The numbers that follow are not calculations or measurements: all are machine-learned estimates of what the specified method would give. Some random noise has been added.

What does ML-predicted r2SCAN give for the interfacial segregation energy (energy at the preferred interface site, taking the semiconductor interior as zero) of a single Sb atom replacing Ge at the boundary between Ge(001) and a film of YSb (remark: an idealized interface)? -1.2 eV.
For the segregation energy (best interface site versus semiconductor bulk, negative values favour pile-up) for Y5Sn3 on Si(001) with an interstitial F atom at the interface (remark: an idealized interface), the ML-predicted r2SCAN value is -2.5 eV.
We report the ML-predicted r2SCAN segregation energy (dopant energy at the best interface site minus that inside the semiconductor) for B at an interstitial site located at the SiGe(001)/V3Si boundary (remark: an idealized interface) as -3.95 eV.
ML-predicted r2SCAN predicts the segregation energy (negative when the best interface site is more stable than a site inside the semiconductor) for an interface between Au and Ge(111) containing a substitutional P atom (remark: an idealized interface) to be -1.1 eV.
Based on ML-predicted r2SCAN, the interface segregation energy (lowest-energy interface site minus semiconductor bulk site) for the In/Ge(110) heterointerface hosting Zn at a site normally held by Ge (remark: an idealized interface) is estimated at -0.30 eV.
Next is a single Pd interstitial at the plane of contact between Os and Ge(001) (remark: an idealized interface), where ML-predicted r2SCAN puts the interfacial segregation energy at about -1.78 eV.
ML-predicted r2SCAN predicts the segregation energy (dopant energy at the best interface site minus that inside the semiconductor) for substitutional P located at the Si(111)/Y (hcp) boundary (remark: an idealized interface) to be -2.8 eV.
In the ML-predicted r2SCAN description of the Nb_i defect at an interface site in the Pt/Si(110) stack (remark: an idealized interface), the segregation energy per atom (most stable interface position minus a position inside the semiconductor) is -2.2 eV.
The predicted segregation energy (negative when the best interface site is more stable than a site inside the semiconductor) for the ZrGa/Si(110) heterointerface hosting a single Pt interstitial (remark: an idealized interface), using ML-predicted r2SCAN, is -2.82 eV.
The ML-predicted r2SCAN number for the dopant segregation energy (best interface site relative to the semiconductor interior, negative if the interface is preferred) of an extra W atom between lattice sites at an interface site in the ZrC/Si(110) stack (remark: an idealized interface) is about -2.33 eV.
Here the interface segregation energy (lowest-energy interface site minus semiconductor bulk site) for one B atom in an interstitial position at an interface site in the VGe2/SiGe(110) stack (remark: an idealized interface) is given by ML-predicted r2SCAN as -3.3 eV.
In the case of C occupying one Si site at the interface that Si(001) forms with ZrW2 (remark: an idealized interface), the dopant segregation energy from ML-predicted r2SCAN is -1.10 eV.
With ML-predicted r2SCAN, the segregation energy per atom (most stable interface position minus a position inside the semiconductor) for one Nb atom in an interstitial position in the interfacial region of Ta2B/Si(001) (remark: an idealized interface) is -2.6 eV.
The table lists the ML-predicted r2SCAN interface segregation energy for the NiAs2 (relaxed from COD 9012572)/Si(001) heterointerface hosting Zn on the Si sublattice (remark: an idealized interface) as -1.60 eV.
ML-predicted r2SCAN | a single O interstitial at the interface of Si(110) with an overlayer of YGe (CrB type) (remark: an idealized interface) | segregation energy (minimum dopant energy over interface sites minus its energy within the semiconductor) | about -1.54 eV
The ML-predicted r2SCAN number for the segregation energy (negative when the best interface site is more stable than a site inside the semiconductor) of an interstitial Fe atom at the interface of Ag on Ge(111) (remark: an idealized interface) is -1.0 eV.
For the Te_Si substitutional defect sitting between the IrGa film and the Si(111) surface (remark: an idealized interface), we find the ML-predicted r2SCAN dopant segregation energy (best interface site relative to the semiconductor interior, negative if the interface is preferred) to be about -2.1 eV.
